C₄HBr₂NO₂ (P2₁/c) was studied in ML-r²SCAN+rVV10, where its heat of formation equals -0.12 eV atom⁻¹.